Estimated by a model fitted to DFT

{"formula": "HfO2", "sg": "Pca21", "case": "Pd migration by the interstitial mechanism, polar orthorhombic, charge +2", "xc": "ML-r2SCAN", "migration barrier [eV]": 2.17}
{"formula": "hexagonal GaN", "case": "complex of sodium replacing a gallium atom and a nitrogen vacancy", "xc": "estimated HSE06", "binding energy (attraction positive) for Na_Ga(0) + v_N(+1) → Na_Ga–v_N(+1) [eV]": 3.04}
{"formula": "LaAlO3", "case": "Se_i in charge state 0, rhombohedral", "xc": "ML-predicted HSE06", "migration barrier [eV]": 1.19}
{"formula": "wurtzite AlN", "case": "Hf on Al's site next to interstitial Cl", "xc": "estimated HSE06", "remark": "shallow levels aren't counted", "thermodynamic +2/+1 level above the valence band [eV]": 2.33}
{"formula": "3C-SiC", "case": "Bi_C substitution next to Se at a Si site", "xc": "surrogate HSE06", "neutral binding energy [eV]": 1.19}
{"formula": "2H-MoS2", "sg": "P63/mmc", "case": "Be on Mo's site next to Li on Mo's site", "xc": "ML-estimated HSE06", "remark": "shallow levels aren't counted", "ε(-1/-2) above the valence band maximum [eV]": 0.77}
{"formula": "crystalline InGaZnO4, with Ga and Zn ordered in rows", "case": "Mg_Zn-H_i complex", "xc": "ML-HSE06", "reaction energy gain for Mg_Zn(0) + H_i(+1) → Mg_Zn–H_i(+1) [eV]": 0.03}
{"formula": "CuAu-type InGaAs2", "case": "Mg on In's site next to W on In's site, an ordered alloy", "xc": "surrogate HSE06", "binding energy (Fermi level at the valence band's top) [eV]": 0.63}
{"formula": "bixbyite Sc2O3", "case": "interstitially diffusing Sb with charge +3", "xc": "surrogate r2SCAN", "hopping barrier for long-range diffusion [eV]": 1.83}
{"formula": "C", "case": "Au on interstitial sites with charge 0, diamond-cubic", "xc": "estimated HSE06", "kinetic barrier to long-range diffusion [eV]": 4.64}
{"formula": "fluorite CeO2", "case": "Mg_Ce-Zn_Ce complex", "xc": "ML-HSE06", "remark": "shallow levels aren't counted", "transition level above valence band (+2/+1) [eV]": 0.49}
{"formula": "Hf0.5Zr0.5O2 in hafnia's polar orthorhombic form, with Hf and Zr in alternate (001) planes", "case": "O interstitial as a nearest neighbour of Si occupying one Zr site", "xc": "estimated HSE06", "remark": "shallow levels aren't counted", "thermodynamic +1/0 level above the valence band [eV]": 1.13}